Q: What does ML-DFT-r2SCAN give for Ag1 Co3 N1 in #221?
A: The R$_{min}$ at the reflectivity dip is 39.4 %.

Q: What does ML-DFT-r2SCAN give for Au2 Mg5 Rh1 in #55?
A: The R$_{min}$ at the reflectivity dip is 63.4 %.

Task: estimate the ML-DFT-r2SCAN result for La1 Mg1 Zn1 in #12.
Answer: R$_{min}$ at the reflectivity dip 59.5 %

Task: estimate the ML-DFT-r2SCAN result for Ca4Al4InCu22Sb6 in Cm.
Answer: R$_{min}$ at the reflectivity dip 52.4 %

Q: What does ML-DFT-r2SCAN give for Ag3 Ba3 La4 Y2 in #160?
A: The R$_{min}$ at the reflectivity dip is 52.7 %.

Q: What does ML-DFT-r2SCAN give for Ni1 Sn1 V6 in #200?
A: The R$_{min}$ at the reflectivity dip is 54.3 %.

Q: What does ML-DFT-r2SCAN give for Bi1 Cu1 Ga5 Ge1 in #36?
A: The R$_{min}$ at the reflectivity dip is 68.7 %.

Task: estimate the ML-DFT-r2SCAN result for Au1 Bi1 Ge1 Sc1 in #63.
Answer: R$_{min}$ at the reflectivity dip 55.8 %

Q: What does ML-DFT-r2SCAN give for La2Co6S in R-3m?
A: The R$_{min}$ at the reflectivity dip is 49.5 %.

Task: estimate the ML-DFT-r2SCAN result for Y4SRh5 in P4/mmm.
Answer: R$_{min}$ at the reflectivity dip 35.9 %

Q: What does ML-r²SCAN+rVV10 give for ScSiN in P4/nmm?
A: The R$_{min}$ at the reflectivity dip is 30.6 %.

Q: What does ML-DFT-r2SCAN give for Ag1 In4 Ni1 Sr2 in #38?
A: The R$_{min}$ at the reflectivity dip is 51.6 %.

Q: What does ML-DFT-r2SCAN give for Cu7 Y3 in #12?
A: The R$_{min}$ at the reflectivity dip is 42.6 %.

Task: estimate the ML-DFT-r2SCAN result for Au1 P1 Pd1 in #187.
Answer: R$_{min}$ at the reflectivity dip 40.4 %

Task: estimate the ML-DFT-r2SCAN result for B1 Li2 S4 Sn1 in #121.
Answer: R$_{min}$ at the reflectivity dip 12.9 %

Q: What does ML-r²SCAN+rVV10 give for Ag3 Hf1 Te4 in #121?
A: The R$_{min}$ at the reflectivity dip is 17.9 %.

Q: What does ML-r²SCAN+rVV10 give for Tb5TaTe5S in Cmmm?
A: The R$_{min}$ at the reflectivity dip is 25.8 %.

Task: estimate the ML-r²SCAN+rVV10 result for Ge2 H1 Li1 Mn3 Na2 in #22.
Answer: R$_{min}$ at the reflectivity dip 35.8 %

Task: estimate the ML-DFT-r2SCAN result for ScCoZn11 in C2/m.
Answer: R$_{min}$ at the reflectivity dip 56.2 %

Q: What does ML-DFT-r2SCAN give for Ca1 Pd1 Sr2 Y1 in #123?
A: The R$_{min}$ at the reflectivity dip is 41.1 %.

Q: What does ML-DFT-r2SCAN give for Al1 Mn4 Zr3 in #47?
A: The R$_{min}$ at the reflectivity dip is 45.3 %.

Task: estimate the ML-DFT-r2SCAN result for Ag1 Ni2 Zn2 in #127.
Answer: R$_{min}$ at the reflectivity dip 44.4 %

Task: estimate the ML-DFT-r2SCAN result for Ag6 Pd2 Sc1 Ta4 Zn3 Zr2 in #143.
Answer: R$_{min}$ at the reflectivity dip 48.2 %

Task: estimate the ML-DFT-r2SCAN result for Al5 Fe12 In10 Ir3 in #191.
Answer: R$_{min}$ at the reflectivity dip 50.2 %

Task: estimate the ML-DFT-r2SCAN result for Mg1 O4 Zr8 in #12.
Answer: R$_{min}$ at the reflectivity dip 46.4 %

Task: estimate the ML-DFT-r2SCAN result for Ge1 O2 S1 Sc4 in #10.
Answer: R$_{min}$ at the reflectivity dip 34.5 %

Task: estimate the ML-DFT-r2SCAN result for Ga4 Gd3 Os6 Si2 in #194.
Answer: R$_{min}$ at the reflectivity dip 43.0 %

Q: What does ML-DFT-r2SCAN give for Nd1 O4 Po2 in #162?
A: The R$_{min}$ at the reflectivity dip is 10.4 %.

Q: What does ML-DFT-r2SCAN give for Ga8 Hf1 Ti1 in #44?
A: The R$_{min}$ at the reflectivity dip is 59.5 %.

Task: estimate the ML-DFT-r2SCAN result for Fe8 La3 Sr1 in #160.
Answer: R$_{min}$ at the reflectivity dip 51.2 %

Task: estimate the ML-r²SCAN+rVV10 result for Hf4ScSnS8 in Cm.
Answer: R$_{min}$ at the reflectivity dip 21.7 %

Task: estimate the ML-DFT-r2SCAN result for Au4 Ge5 La2 in #69.
Answer: R$_{min}$ at the reflectivity dip 53.2 %